Surrogate-model predictions

Compound & Method & Remark & Result \\
\hline
I4/mmm TaNi2(112) on F-43m GaSb(100) & ML-estimated r2SCAN+rVV10 & this method failed a lab check: work of separation & interface separation energy 3.3 J/m^2 \\
Ti$_{2}$AlC(0001)/BeO(0001)A & ML-estimated r2SCAN+rVV10 & this method failed a lab check: work of separation & interface separation energy 3.1 J/m^2 \\
CoSn$_{2}$(110)/AuSn$_{4}$(010) & ML-estimated r2SCAN+rVV10 & - & interface separation energy 1.2 J/m^2 \\
P63mc Ru7B3(10-10) on I-42d CuBSe2(110) & ML-estimated r2SCAN+rVV10 & this method failed a lab check: work of separation & interface separation energy 2.3 J/m^2 \\
Nb$_{3}$Sn(110)/cubic GaN(110) & ML-estimated r2SCAN+rVV10 & this method failed a lab check: work of separation & interface separation energy 3.6 J/m^2 \\
Fm-3m YSe(100) on Fd-3m ZnFe2O4(100) & ML-estimated r2SCAN+rVV10 & this method failed a lab check: work of separation & interface separation energy 3 J/m^2 \\
Re(0001) in contact with bismite-type Bi$_{2}$O$_{3}$(010) & ML-estimated r2SCAN+rVV10 & this method failed a lab check: a work of adhesion's change between two substrates & work of interfacial separation per unit area 1.3 J/m^2 \\
Al$_{3}$Sc(111) in contact with rock salt-type VN(110) & ML-estimated r2SCAN+rVV10 & this method has passed no lab check, and failed one on pairs that react & work of interfacial separation per unit area 2.9 J/m^2 \\